Machine-learning estimates, not calculations

Task: estimate the estimated r2SCAN+rVV10 result for Cmc21 WP2(010) on Im-3m Na(110).
Answer: work of separation 1.4 J m⁻²

Q: What does estimated r2SCAN+rVV10 give for IrO2(100) grown on TlInSe2(100) (remark: this method failed a lab check: work of separation)?
A: The work of separation is 1.1 J m⁻².

Q: What does estimated r2SCAN+rVV10 give for InTaO4(110) grown on TiPtGe(110)?
A: The work of separation is 2.1 J m⁻².

Q: What does estimated r2SCAN+rVV10 give for Ti8C5(0001) grown on GdSb(100)?
A: The work of separation is 2.8 J m⁻².

Q: What does estimated r2SCAN+rVV10 give for Ti2GaC(0001) grown on MgB2(10-10)?
A: The work of separation is 5.7 J m⁻².

Q: What does estimated r2SCAN+rVV10 give for Pm-3m RuAl(100) on Fm-3m Pb(111)?
A: The work of separation is 3.3 J m⁻².

Q: What does estimated r2SCAN+rVV10 give for ZrGe(110) grown on HfSiO4(101) (remark: this method failed a lab check: work of separation)?
A: The work of separation is 1.4 J m⁻².

Q: What does estimated r2SCAN+rVV10 give for Ni2In3(10-10) grown on PbS(100) (remark: this method failed a lab check: work of separation)?
A: The work of separation is 1.1 J m⁻².